Estimates, from a fitted model

# ML-estimated refractive index; ML-estimated band gap [eV]; ML-estimated volume per atom V₀ [Å³]
Tl2CaSe2O14H12 = 1.63 4.34 11.75
hexagonal B8C3 (space group P6_3/m) = 2.82 1.77 7.76
Rb2Sr2S3O12 = 1.56 7.42 15.27
Zn0.97Mg0.014Fe0.01Ca0.0054Sr0.0006CO3 = 1.79 5.02 9.51
BaH12I4N2O2 = 1.78 4.02 16.79
Li17Br5N4 = 1.95 2.70 14.89
Sr2Y2Sc2FeF19 = 1.47 4.68 13.97
K7In3Pt2I12Br12 = 2.10 1.61 37.1
Zn2Cu(PO4)2 = 1.72 3.16 11.57
Li0.4Mo0.15W0.85O3 = 2.26 3.09 11.92
LiDy0.995Ho0.005F4 = 1.47 10.77 11.97
monoclinic SrH3N3O7 (space group P2_1/c) = 1.58 4.03 11.63
Sr2SiSe4 = 2.28 2.94 28.0
Na4SiH6N2O4 = 1.50 4.70 10.83
cubic Sr0.8Eu0.2S (space group Fm-3m) = 2.14 2.49 27.3
Ca3La2Ge3O12 = 1.83 4.94 13.92
monoclinic K5Eu1.98Ba0.02Si4O13F (space group P2_1/m) = 1.62 3.52 15.15
Tl1.88Cs0.12Cd2S3O12 = 1.72 4.90 14.82
TlSeBrO3 = 1.94 3.53 20.5
monoclinic YGaSO2 (space group P2_1/m) = 2.15 3.56 15.46
tetragonal CdYbFeCuO5 (space group P4mm) = 2.34 2.08 11.86
K2Zn8GeTe9Se2 = 2.69 1.36 29.1
RbAg(KO)2 = 1.81 2.36 22.7
Na3FeC6N6 = 1.56 4.24 15.88